Estimates, from a fitted model

For each compound: ML-estimated average volume per atom [Å^3]; ML-estimated enthalpy of formation from the elements [eV atom⁻¹]; ML-estimated heat conductivity [W/(cm K)]; ML-estimated Youngs modulus [GPa]
HMnO<sub>7</sub>Rb<sub>2</sub>Yb<sub>2</sub> is 14.4 -2.57 0.0197 91
Nd<sub>3</sub>Si<sub>4</sub>Ni<sub>4</sub> is 17.5 -0.78 0.099 132
Rh2N2ClF9 is 14.8 -1.17 0.0141 27.5
ZnVPt2 is 14.2 -0.45 0.210 239
Tb<sub>2</sub>Pb<sub>2</sub>O<sub>7</sub> is 13.7 -2.33 0.0164 187
Li5YCu2N12O24 is 11.6 -0.81 0.0188 37.8
As2Se2N12F21 is 15.1 -1.23 0.0093 14.8
Fe<sub>2</sub>Te<sub>3</sub>O<sub>8</sub> is 14.8 -1.30 0.0187 55
Sr<sub>2</sub>Na<sub>3</sub>C<sub>6</sub>O<sub>6</sub>N<sub>6</sub>F is 12.4 -1.32 0.0180 49.8
NaZn4(AuN2)3 is 13.9 0.12 0.0315 110
Rb3ZnF7 is 17.4 -2.47 0.0120 34.7
P-62m BaAlRh is 25 -0.61 0.077 52
Eu<sub>2</sub>Ti<sub>3</sub>Si<sub>3</sub>Pt<sub>9</sub>Au is 16.7 -0.93 0.077 167
RhS3Br is 21 -0.43 0.0386 43.0
Cs2In2B2O7 is 15.8 -2.26 0.0199 64
La<sub>6</sub>P<sub>3</sub>S<sub>4</sub>Br is 27 -2.21 0.0133 82
H6TeSi4ON2 is 15.5 -0.55 0.0276 23.0
MgMnCl<sub>4</sub> is 23 -1.87 0.0225 32.8
K<sub>2</sub>SrCu<sub>3</sub>S<sub>10</sub> is 22 -0.73 0.0102 40.4
MgCr<sub>2</sub>Te<sub>4</sub> is 27 -0.58 0.0223 56
R-3m Ba<sub>2</sub>Fe<sub>12</sub>Cu<sub>2</sub>O<sub>22</sub> is 11.5 -1.82 0.0433 156
Ba2Ce3BiNO12 is 15.7 -2.85 0.0159 96
Mn<sub>2</sub>SnB<sub>2</sub>S<sub>6</sub>F<sub>2</sub> is 19.6 -1.17 0.0152 45.6
Cd<sub>0.85</sub>Bi<sub>0.15</sub> is 24 -0.01 0.240 28.9
Rb<sub>3</sub>TmV<sub>2</sub>O<sub>8</sub> is 17.3 -2.74 0.0181 65
Gd<sub>5</sub>Re<sub>2</sub>Rh<sub>7</sub> is 18.3 -0.59 0.142 126
P2<sub>1</sub>/c NaH<sub>3</sub>C<sub>2</sub>AsN<sub>3</sub>O<sub>4</sub> is 11.0 -0.79 0.0157 31.5
Pnma YbBiIr is 22 -0.65 0.0446 100
K<sub>5</sub>EuGe<sub>2</sub>C<sub>2</sub>O<sub>12</sub> is 15.7 -2.20 0.0223 54
Li<sub>3</sub>LaEr<sub>2</sub>O<sub>6</sub> is 12.9 -3.20 0.0206 145
Ge<sub>4</sub>Hf<sub>3</sub>Se<sub>14</sub> is 25 -0.82 0.0135 47.5
Ba<sub>0.17</sub>Sr<sub>0.83</sub>ZrO<sub>3</sub> is 14.0 -3.68 0.0357 223